Estimates from a network trained on simulations for materials that may not exist (not simulated directly):

According to ML-r2SCAN, Li₂PbZnO₄ (space group P2/m) has an energy of formation of -1.6 eV per atom.
According to ML-r2SCAN+rVV10, a-Ge₀.₃Se₀.₂₂S₀.₄₈ (remark: a learned potential made the glass) has a Young's modulus of 14 GPa.
At the ML-HSE06 on a learned potential's paths level, migration of the S vacancy in Rb₂GeO₂S (space group P-1) (ion charge: 3, path: the easiest) shows a migration barrier of 0.7 eV.
According to ML-HSE06+SOC, the ZnO/Al₀.₉₃₇₅In₀.₀₆₂₅N interface, strained to GaN (0001) (remark: this method failed a lab check) has a hole barrier from the first layer into the second of 0.6 eV.
According to ML-r2SCAN+rVV10, C₉H₈O₄S (space group P-1) has an energy of formation of -0.3 eV per atom.
According to ML-r2SCAN with HSE06 band edges, S(O) in Ge(TeO₃)₂ (space group P2₁/c) (remark: further charges may be stable) has a transition level above valence band (0/-1) of 4.6 eV.
According to ML-r2SCAN+rVV10, amorphous Se57Zr28Al15 oxide (remark: a learned potential made the glass) has a formation energy of -2.1 eV/atom.
At the ML-r2SCAN+rVV10 level, the cubic CeO₂(111)/cubic Ge(100) interface (remark: this method failed a lab check) shows a work of separation of 1.3 J/m².
At the ML-r2SCAN level, a Cd₃Pd gate on a-ZrO₂, with 2 O/nm² at the interface (remark: a learned potential made the glass) shows a unrelaxed work of separation of 2.1 J/m².
According to ML-r2SCAN, AuZn on a CdSe(000-1) substrate has an interface energy of 0.4 J/m².
According to ML-r2SCAN, the (001) orthorhombic MgC₂O₄·2H₂O surface has a surface energy of 0.3 J/m².
At the ML-r2SCAN+rVV10 level, the (310) surface of ZrRh3C (space group Pm-3m) shows a work function of 4.3 eV.
According to ML-r2SCAN with HSE06 band edges, Si(Ga) in CaGa₂O₄ (space group Pna2₁) (under the most favorable growth conditions for the defect) (remark: further charges may be stable) has a formation energy with Fermi level in mid gap of -1.0 eV.
According to ML-r2SCAN+rVV10, Pb(001) in contact with Si-terminated caesium chloride-structured RuSi(111) (remark: this method failed a lab check) has a work of separation of 1.5 J/m².
According to ML-HSE06+SOC, In0.3125Ga0.6875Sb/In0.8125Al0.1875As on AlSb(110) (remark: this method failed a lab check) has an electron barrier from the first layer into the second of -0.7 eV.
At the ML-r2SCAN level, the (104) Mn₃Ni₂Cu₃ surface (space group P4/mmm) shows a surface energy of 1.8 J/m².
At the ML-r2SCAN level, Co2ReGa (space group Fm-3m) shows a bulk modulus of 252 GPa.
According to ML-r2SCAN+rVV10 with HSE06 band edges, Pnma Cs2S(001) on Pnma CuSbS2(001) has a valence offset (film less substrate) of 0.2 eV.
At the ML-HSE06 level, CaMgTi₂N₄ (space group P2₁/m) shows a predicted band gap of 1.3 eV.
According to ML-r2SCAN, Sn in dilute solid solution in La (space group P6₃/mmc) has a heat of solution from its element of -1.8 eV.
According to ML-r2SCAN+U, MgNiPdCl₆ (space group P6₃22) has a hole mass of 3 m_e.
According to ML-HSE06, the (001) Y₃MgCd₃As₅Se₁₀ surface (space group P2₁/m) (from the bulk band edges) has an ionization potential of 5.5 eV.
According to ML-HSE06, MgBa₄O₅ (space group I-4) has an energy of formation of -2.5 eV per atom.
According to ML-r2SCAN+rVV10, quasi-harmonic to first order, K₂CuAlAs₂ (space group Ibam) has a mean linear thermal expansion at 300 K by r2SCAN of 22 10⁻⁶/K.